Rough figures, taken from calculations and perturbed at random

Calculations on the titanium–scandium complex (Ti_{Hf}–Sc_{Hf}) in monoclinic hafnia (space group P2_1/c) with approximate HSE06 (remark: the host may rearrange around Sc_Hf–Ti_Hf(+1)) yield a transition level below conduction band (+2/+1) of 5.33 eV.
Calculations on the hydrogen–carbon complex (H_{i}–C_{O}) in HfZrO4 (HZO) (space group Pc) (ordered alloy) with approximate HSE06 yield a transition level above valence band (+3/+1) of 3.05 eV.